crystal	symmetry	method	result
Nb3Ge–Ga2AsSb(001) interface	-	ML-r²SCAN	interface energy E_int 0.54 J m⁻²
(11-26)-oriented FeZnY2O7 surface	R3m	an ML model of the study of adsorption in HSE06 (starting from r²SCAN's structures)	CO adsorption energy (HSE06) -0.96 eV